Machine-learned estimates follow: all values approximate what the named method would give, and none is a calculation or measurement. Some random noise has been added.

Note that the ML-predicted hybrid DFT (HSE06) interstitial trapping energy (energy before capture minus energy after, neutral charge states throughout) for a cluster of four Se substituted next to a vacancy in diamond cubic Si with one Sc atom in an interstitial position attached is about 1.2 eV.
ML-predicted hybrid DFT (HSE06) | a nearest-neighbor H_Ge–P_Si pair in zinc-blende Si0.5Ge0.5 (F-43m, #216, atomically ordered alloy) | binding energy (positive = bound) for neutral defects | about 2.1 eV
Density functional theory with ML-predicted hybrid DFT (HSE06) puts the stepwise interstitial binding energy for the S interstitial trapped by a vacancy with four Be on neighbouring lattice sites in Si (silicon) (remark: all defects neutral) at about 5.9 eV.
Using ML-predicted hybrid DFT (HSE06), we find that the pairing energy (isolated defects minus complex) for neutral pair from neutral constituents for the (W_i–Co_Ge) defect complex in diamond-cubic Ge (Fd-3m) is 2.0 eV.
Within ML-predicted hybrid DFT (HSE06), the pairing energy for neutral defects (energy cost of separating the pair) for Ru_i–C_Si in diamond cubic silicon comes to 0.9 eV.
At the ML-predicted hybrid DFT (HSE06) level, the cumulative binding energy for a vacant site bordered by four Al in substitutional positions in diamond-cubic germanium (Fd3̄m) (remark: all defects neutral) is about 1.78 eV.
This section concerns the defect in diamond cubic Si (Fd-3m, no. 227) made by adding an extra Mn atom between lattice sites to a monovacancy with two Al substituted in its first shell (remark: all defects neutral), whose interstitial trapping energy in ML-predicted hybrid DFT (HSE06) is 2.7 eV.
Checked the ML-predicted hybrid DFT (HSE06) interstitial-to-cluster binding energy for the defect in Ge (germanium) made by adding one Na atom in an interstitial position to a dopant-vacancy complex of composition As3V (remark: all defects neutral) and got 1.7 eV.
With exchange and correlation described by ML-predicted hybrid DFT (HSE06), the E_bind (neutral defects, isolated defects minus complex) for the O–Au complex (O(Si)–Au(i)) in diamond cubic Si (Fd-3m) is 2.44 eV.
We report the ML-predicted hybrid DFT (HSE06) binding energy for neutral pair from neutral constituents (energy cost of separating the pair) for a complex of a F interstitial defect and substitutional Re in α-germanium as about 1.3 eV.
